{"formula": "NaLiNb6O16", "sg": "P-1", "case": "Li vacancy", "xc": "ML-r2SCAN with HSE06 band edges", "remark": "further charges may be stable", "trap level Et − Ev (0/-1) [eV]": 0.94}
{"formula": "non-crystalline Ga51Sb49", "xc": "an ML model of a learned potential", "density [g/cm^3]": 5.22}
{"formula": "C14H8AgS3O3", "sg": "P-1", "xc": "ML-r2SCAN+rVV10", "effective mass of holes [mₑ]": 5.3}
{"formula": "Li(110)/TiO2(101) (anatase structure) interface", "xc": "ML-r2SCAN+rVV10", "remark": "this method failed a lab check", "ideal work of separation [J m-2]": 1.78}
{"formula": "LiFe2Ac6", "sg": "P6/mmm", "xc": "ML-DFT-r2SCAN", "modulus of elasticity in shear [GPa]": 13.6}
{"formula": "face-centered cubic Pd(110) contact to monoclinic Pb2O3(100)", "xc": "ML-r2SCAN+rVV10 with HSE06 band edges", "remark": "this method failed a lab check", "electron barrier height [eV]": 0.45}
{"formula": "LaNb2Rh3", "sg": "P4/mmm", "xc": "ML-DFT-r2SCAN", "estimated band-gap energy [eV]": 0.00}
{"formula": "trigonal GaAsO4(0001) on orthorhombic Sb2Se3(100)", "xc": "ML-r2SCAN+rVV10 with HSE06 band edges", "VBO (film relative to the substrate) [eV]": -3.00}
{"formula": "non-crystalline Ge0.63Al0.37OxNy (N/(N+O) = 0.38)", "xc": "an ML model of a learned potential", "density [g/cm^3]": 3.68}
{"formula": "Tl(0001)/SrMoO4(112) (scheelite structure) interface", "xc": "ML-r2SCAN+rVV10 with HSE06 band edges", "electron barrier height [eV]": 0.81}
{"formula": "lead(II) sulfide", "sg": "Fm-3m", "case": "bismuth replacing lead (Bi_Pb)", "xc": "ML-r2SCAN+rVV10 with HSE06 band edges", "remark": "further charges may be stable", "trap level Et − Ev (0/-1) [eV]": 0.92}
{"formula": "fcc Cu(110) grown on tetragonal YB4(100)", "xc": "ML-r2SCAN+rVV10", "remark": "this method failed a lab check", "ideal work of separation [J m-2]": 2.77}
{"formula": "Ce2MnTiO6", "sg": "R3", "xc": "ML-r2SCAN+U", "effective mass of holes [mₑ]": 31.4}
{"formula": "RbTlGa2Cl8", "sg": "R-3", "xc": "ML-r2SCAN+rVV10", "effective mass of holes [mₑ]": 6.9}
{"formula": "NaNdTi2O6", "sg": "Pmc2_1", "case": "(100) face", "xc": "ML-DFT-r2SCAN", "surface energy γ [J m-2]": 1.21}
{"formula": "non-crystalline Al0.66Hf0.21Si0.13OxNy (N/(N+O) = 0.32)", "xc": "ML-r2SCAN+rVV10", "remark": "a learned potential made the glass", "energy of formation from the elements [eV atom⁻¹]": -2.63}